# ML estimates for real and hypothetical materials (not calculations)

compound, symmetry, system, functional, remark, result
Ca3V2O8, R-3m, -, ML-r²SCAN+U, -, G 41.6 GPa
Ca3La2O6, No. 139, "neutral vacancy on the O sublattice, at the O-rich extreme", ML-r²SCAN+rVV10, -, formation energy E_f 6.10 eV
Ba2CuTeO6, No. 87, -, "ML-r²SCAN+U, with HSE06's ε∞", -, static relative permittivity 16.0
CdZnSi2P4, No. 82, Tm dopant on a Cd site, ML-DD-RSH-CAM, further charges may be stable; 4f levels left out, charge-state transition level (+/0) referenced to the VBM 2.00 eV
Cs2InAlF6, Fm-3m, "(111) surface, from the bulk band edges", ML-r²SCAN+rVV10, -, ionisation energy 5.05 eV
InYN2, No. 156, (11-20) face, ML-r²SCAN, -, ionisation energy 4.19 eV
FeCo14Ni, No. 38, -, ML-r²SCAN, -, plasma energy ħω_p 6.05 eV
TiIrTaO6, No. 102, temperature: 300, ML-r²SCAN, -, "isotope-pure κph at T = 300 K, averaged over directions (BTE, r2SCAN) 8.8 W/(m·K)"
Hg0.125Zn0.875Se0.3125Te0.6875/GaAs0.5Sb0.5 on InP(110), -, -, ML-HSE06+SOC, this method failed a lab check, Ev(Hg0.125Zn0.875Se0.3125Te0.6875) - Ev(GaAs0.5Sb0.5) -0.46 eV
Sr2YSb3Te8, No. 12, "(101) face, from the bulk band edges", ML-r²SCAN+rVV10, -, ionisation energy 4.92 eV
tetragonal SnO(001)/low-BaSi2O5(100) heterostructure, -, -, ML-r²SCAN+rVV10 with HSE06 band edges, -, Ev(SnO) - Ev(BaSi2O5) 1.88 eV
BaMgZnGaNi, No. 107, (100) face, ML-RPBE, -, E_ads(H) from RPBE -0.36 eV
LaIClF, No. 160, -, ML-r²SCAN+rVV10, -, effective mass of a hole (m*h) 1.73 m_0
La2TiO5, No. 62, -, ML-r²SCAN+rVV10, -, "isotope-pure κph at T = 300 K, averaged over directions (BTE, r2SCAN) 2.96 W/(m·K)"
SiGe3 with an a-Y0.7Dy0.3O1.5 overlayer, -, -, ML-r²SCAN with hybrid band edges, a learned potential made the glass; this method failed a lab check; 4f levels left out, electron tunneling barrier 2.17 eV
X1-Y2SiO5, -, B dopant on a Si site, ML-r²SCAN with HSE06 band edges, further charges may be stable, acceptor ionization energy (0/-) 1.46 eV
Ge2SiF8, No. 12, -, ML-r²SCAN+rVV10, -, effective mass of a hole (m*h) 3.19 m_0
PtTe2 monolayer contacted by Pd(110), -, -, ML-r²SCAN+rVV10 with HSE06 band edges, this method failed a lab check, Schottky barrier height for electrons 1.04 eV
Na0.5Ag0.5SbO3/YIn0.75Lu0.25O3 interface on La0.5Y0.5Ga0.25Sc0.75O3(001), -, -, an ML model of a dielectric-dependent hybrid+SOC, this method failed a lab check, Ev(Na0.5Ag0.5SbO3) - Ev(YIn0.75Lu0.25O3) 0.31 eV
face-centered cubic Ag(111) on a hexagonal CuScO2(10-10) substrate, -, -, ML-r²SCAN+rVV10 with HSE06 band edges, this method failed a lab check, Schottky barrier height for electrons 1.77 eV
LiCaPt6Au2C2, No. 191, (10-10) face, ML-r²SCAN, -, surface formation energy 1.31 J/m²
Rb2Sc2ZrTe6, No. 12, (31-1) face, ML-r²SCAN+rVV10, -, ionisation energy 4.69 eV
crystalline Ru3Ta/a-ZrO2 interface, -, -, ML-r²SCAN, a learned potential made the glass, ideal work of separation with unrelaxed surfaces 2.86 J/m²
MoO2(TeO3), P21/m, -, ML-r²SCAN, -, ion-clamped dielectric constant (r²SCAN) 4.81
OsSi2, No. 12, (201) face, ML-r²SCAN, -, work function Φ 5.00 eV
MnFe4Si3, No. 123, -, ML-r²SCAN, without LO-TO splitting, maximum zone-center phonon frequency (no LO-TO splitting) 415 cm⁻¹
Er6P3Zn2, No. 164, -, ML-r²SCAN, -, bulk resistivity at room temperature 82 μΩ·cm
In0.9375Ga0.0625As0.875Sb0.125/GaSb on InAs(001), -, -, ML-HSE06+SOC, this method failed a lab check, Ec(GaSb) - Ec(In0.9375Ga0.0625As0.875Sb0.125) 0.90 eV
Sr3Ga2P4, Pnnm, -, ML-r²SCAN, -, "isotope-pure κph at T = 300 K, averaged over directions (BTE, r2SCAN) 3.4 W/(m·K)"
Ge/Al0.9375Ga0.0625As interface on ZnS0.5Se0.5(001), -, -, ML-HSE06+SOC, this method failed a lab check, Ec(Al0.9375Ga0.0625As) - Ec(Ge) -0.19 eV
Rb2Ga2P2S9, No. 31, -, ML-r²SCAN+rVV10, -, estimated Eg 2.92 eV
C16H13Cl, No. 2, -, ML-r²SCAN+rVV10, -, effective mass of electrons 4.7 m_0